Predictions of a model fitted to DFT for possibly hypothetical materials (not simulated directly)

When LiAgMg2F6 (space group R-3) is calculated with ML-r²SCAN, the electron effective mass in the ab plane is 0.6 m₀.
When V_Zn in zinc germanium nitride (space group Pna2_1) (at the chemical potential limit most favorable to the defect) is calculated with ML-r2SCAN with HSE06 band edges (remark: further charges may be stable), the formation energy (charge +2, Fermi level at VBM) is 4.8 eV.